Surrogate-model predictions

According to ML-estimated HSE06, a complex of B occupying one Hf site and the K_i defect at nearest-neighbour separation in monoclinic HfO2 has a binding energy (positive if they attract) (B_Hf(-2) + K_i(+1) → B_Hf–K_i(-1)) of 1.72 eV.
At the ML-HSE06 level, Ge on Al's site next to interstitial O in wurtzite AlN shows a charge-conserving binding energy for Ge_Al(-1) + O_i(-2) → Ge_Al–O_i(-3) of -0.11 eV.
At the ML-HSE06 level, F on C's site next to S on C's site in 4H-SiC (space group P63mc) (remark: shallow levels aren't counted) shows a transition level for +2/+1 relative to the VBM of 2.04 eV.
At the ML-predicted HSE06 level, the first-neighbour pair formed by substitutional W on the Ga site and Ga on the N sublattice in wurtzite GaN (remark: shallow levels aren't counted) shows a 0/-1 ionization level above the VBM of 2.83 eV.
At the estimated HSE06 level, a complex of substitutional beryllium on the aluminum sublattice and a V_Al vacancy in α-Al2O3 shows a binding energy (positive if they attract) (Be_Al(0) + v_Al(0) → Be_Al–v_Al(0)) of 1.04 eV.
At the surrogate HSE06 level, gallium substituting for hafnium beside arsenic at an oxygen site in HfZrO4 (space group Pc) (an ordered alloy) shows a binding energy (positive if they attract) (Fermi level at mid-gap) of 0.77 eV.
According to surrogate HSE06, a single N interstitial with Ga on the Ti sublattice as its nearest neighbour in anatase TiO2 has a binding energy (positive if they attract) (Fermi level at the host's own trapped hole's level) of 0.74 eV.
At the ML-predicted HSE06 level, the C_In-W_In complex in bixbyite In2O3 (space group Ia-3) (remark: shallow levels aren't counted) shows a ε(+3/+2) referenced to the valence band edge of 2.38 eV.
According to estimated r2SCAN, aluminum migration by the interstitial mechanism in InP (space group F-43m) (zinc-blende, charge +3) has a migration barrier of 1.57 eV.
According to estimated r2SCAN, Fe migration by the interstitial mechanism in Ga2O3 (space group C2/m) (β-phase, charge +4) has a migration barrier of 1.22 eV.
At the surrogate HSE06 level, Mn on the Zr sublattice in the first coordination shell of one W atom in place of a host Zr atom in monoclinic ZrO2 shows a pair binding energy at total charge -3 of -0.1 eV.
At the ML-HSE06 level, a nearest-neighbor pair of interstitial carbon and sulfur at an oxygen site in rutile GeO2 (remark: shallow levels aren't counted) shows a thermodynamic +4/+2 level above the valence band of 1.44 eV.